cubic KF (Fm-3m), at a temperature of 300 K by ML-r2SCAN meta-GGA => isotopically pure lattice thermal conductivity 7.0 W/(m K)
SrY2MgO5 (Immm), at 300 K by ML-r2SCAN meta-GGA => isotopically pure lattice thermal conductivity 3.03 W/(m K)